Q: What does ML-r2SCAN+rVV10 with HSE06 band edges give for Pm-3m BaNbO3(111) on P-3m1 SrMg2Bi2(0001) (remark: this method failed a lab check)?
A: The electron injection barrier is 0.37 eV.